Estimates, from a fitted model

RbMnHV<sub>3</sub>O<sub>10</sub> exhibits an ML-estimated Debye temperature of 352 K.

triclinic Ca<sub>1.7</sub>Sr<sub>0.3</sub>P<sub>2</sub>O<sub>7</sub> (P-1, No. 2) has an ML-estimated Debye temperature of approximately 528 K.